Machine-learning estimates, not calculations

formula & space group & case & functional & remark & result \\
\hline
HfO2 & Pca21 & C on O's site next to interstitial Cu & ML-estimated HSE06 & shallow levels aren't counted & transition level below conduction band (+3/+1) 3.35 eV \\
diamond cubic Si & Fd-3m & C on Si's site next to Pd on Si's site & ML-HSE06 & - & binding energy (positive if they attract) (C_Si(0) + Pd_Si(0) → C_Si–Pd_Si(0)) 0.62 eV \\
silicon carbide & #216 & Sn–vacancy pair moving on the C sublattice, 3C, net charge 0 & ML-predicted r2SCAN & - & migration barrier 6.33 eV \\
gallium nitride & - & (Ni_i + As_N) complex & ML-predicted HSE06 & - & binding energy (positive if they attract) (As_N(0) + Ni_i(0) → As_N–Ni_i(0)) 0.29 eV \\